Machine-learning estimates, not calculations

alpha-aluminium oxide (space group R-3c, rhombohedral), substitutional nitrogen on the oxygen site complexed with a vanadium interstitial defect by ML-predicted hybrid DFT (HSE06) (remark: shallow levels aren't counted) → transition level above valence band (+3/+2) 0.72 eV
silicon, Li interstitial and the Se-on-Si substitution side by side by estimated HSE06 → binding energy of the 0 complex 0.54 eV
wurtzite AlN (space group P63mc), 1NN complex of one Mn atom in place of a host Al atom with an extra Na atom between lattice sites by ML-HSE06 → reaction energy gain for Mn_Al(0) + Na_i(+1) → Mn_Al–Na_i(+1) 0.29 eV
wurtzite GaN, nearest-neighbor pair of lanthanum at a gallium site and a cadmium atom occupying a gallium site by ML-predicted HSE06 → charge-neutral pair binding energy 0.33 eV
beta-Si3N4, nearest-neighbor pair of B on the Si site and As at a Si site by estimated HSE06 → binding energy evaluated at the valence band's top 0.18 eV
α-quartz SiO2 (space group P3221), P_Si substitutional defect and substitutional Li on the Si site side by side by ML-estimated HSE06 → binding energy associated with Li_Si(-1) + P_Si(+1) → Li_Si–P_Si(0) 2.06 eV
monoclinic ZrO2 (space group P21/c), In_Zr-Sr_Zr pair by surrogate HSE06 → binding energy of the pair in charge state -3 -0.23 eV
monoclinic HfO2, B_Hf-In_Hf complex by ML-HSE06 → binding energy (attraction positive) for B_Hf(+1) + In_Hf(-1) → B_Hf–In_Hf(0) 1.26 eV
beta-Ga2O3 (space group C2/m), Mg on Ga's site next to interstitial F by ML-estimated HSE06 (remark: shallow levels aren't counted) → +1/0 ionization level above the VBM 0.49 eV
InGaZnO4 (space group P2/m), Mg on the Zn sublattice and Ag at a site normally held by Zn side by side, an ordered alloy by surrogate HSE06 → binding energy with pair and constituents neutral 0.06 eV
zinc-blende GaP, Be substituting for Ga paired with one Li atom in place of a host Ga atom at nearest-neighbour distance by ML-HSE06 → complex binding energy with E_F at mid-gap -0.7 eV
rhombohedral LiTaO3, Ca atom at an interstitial site, q = +2 by ML-HSE06 → activation energy for migration 2.02 eV